Estimates for ideal, clean interfaces

When a Cu$_{2}$HgGeS$_{4}$(110)/Si(100) stack is calculated with surrogate r2SCAN+rVV10, the work of interfacial separation is 1.53 J m⁻².

When an Au(110)/hexagonal C(0001) stack is calculated with surrogate r2SCAN+rVV10, the work of interfacial separation is 0.51 J m⁻².

We ran surrogate r2SCAN+rVV10 on an IrGe(001)/MgTe(11$\bar{2}$0) stack (remark: this method failed a lab check: work of separation) and found that its work of interfacial separation is 1.05 J m⁻².

When the interface between La(111) and C(0001) (graphite structure) is calculated with surrogate r2SCAN+rVV10 (remark: this method failed its lab check), the work of separation (WoS) is 0.82 J m⁻².

We ran surrogate r2SCAN+rVV10 on a LiGa(100)/NiSi(111) stack and found that its work of interfacial separation is 2.5 J m⁻².

We ran surrogate r2SCAN+rVV10 on Fm-3m DyH2(111) on P-3m1 ZrS2(0001) (remark: this method failed a lab check: work of separation) and found that its work of interfacial separation is 1.67 J m⁻².

We ran surrogate r2SCAN+rVV10 on a LiH(100)/BiOF(001) stack and found that its work of interfacial separation is 0.57 J m⁻².

When a Li(111)/PtIn$_{2}$(111) stack is calculated with surrogate r2SCAN+rVV10, the work of interfacial separation is 1.91 J m⁻².

We ran surrogate r2SCAN+rVV10 on R3c BiFeO3(11-20) on Pm-3m TlCl(110) and found that its work of interfacial separation is 0.75 J m⁻².

We ran surrogate r2SCAN+rVV10 on a tetragonal BaTiO$_{3}$(100)/ZnAl$_{2}$Se$_{4}$(001) stack and found that its work of interfacial separation is 1.5 J m⁻².

When P63/mmc La(0001) on P3121 IrGe4(0001) is calculated with surrogate r2SCAN+rVV10, the work of interfacial separation is 3.13 J m⁻².

When the interface between Na(110) and Ti$_{2}$N(101) (anti-rutile type) is calculated with surrogate r2SCAN+rVV10 (remark: this method has passed no lab check, and failed one on pairs that react), the work of separation (WoS) is 1.05 J m⁻².